Machine-learning estimates, not calculations

Formula  Symmetry  System  Functional  Remark  Result
sapphire (Al2O3)  -  nearest-neighbor pair of Sn in place of one Al atom and Mg replacing an Al atom  estimated HSE06  -  pair binding energy for a Fermi level at the conduction band's bottom -0.31 eV
ZrO2  -  Pt_i in the 0 charge state, tetragonal  surrogate r2SCAN  -  hopping barrier for long-range diffusion 1.77 eV
SnO2  -  interstitial Cd atoms in the +2 charge state, rutile  ML-HSE06  -  migration barrier 0.16 eV
zinc-blende GaAs  -  nearest-neighbour configuration of a single La atom replacing Ga and one C atom in place of a host Ga atom  ML-predicted HSE06  -  reaction energy gain for C_Ga(-1) + La_Ga(0) → C_Ga–La_Ga(-1) 0.64 eV
β-Ga2O3  -  Sn_Ga substitution paired with tungsten at a gallium site  ML-estimated HSE06  shallow levels aren't counted  transition level above valence band (+4/+3) 1.47 eV
tungstenite (WS2)  P63/mmc  Mo at a site normally held by W and a single C interstitial on neighbouring sites  ML-estimated HSE06  -  stabilization energy of the pair in Mo_W(0) + C_i(0) → Mo_W–C_i(0) 0.29 eV
cuprite Cu2O  -  nearest-neighbor pair of Ge in place of one Cu atom and Ag at a Cu site  ML-estimated HSE06  shallow levels aren't counted  transition level for +1/0 relative to the VBM 1.54 eV
zinc-blende AlAs  F4̄3m, #216  diffusion of interstitial vanadium, q = 0  ML-r2SCAN  -  migration barrier 1.49 eV